Surrogate-model predictions

Within ML-estimated r2SCAN+rVV10, Pnnm PtGe₂(110)/Pm3̄m RuAl(111) is found to have an interface separation energy of 4.2 J m⁻².